formula, symmetry, theory, E_coh per atom [eV atom⁻¹]
Np1 P1 Se4, No. 142, ML-DFT (r2SCAN), 3.85